According to ML-r2SCAN, RbPoO₃H (P1̄, no. 2) has a shear elastic modulus of 11.8 GPa.
According to ML-r2SCAN+rVV10, AuBe₄Ta₂Zr₁₀Si₈Te₄ (P3, no. 143) has a shear elastic modulus of 65 GPa.